ZnSnO3 in R-3, Tb on Zn's site
functional: ML-DD-RSH-CAM
remark: further charges may be stable; 4f levels left out
transition level above valence band (+1/0): 4.6 eV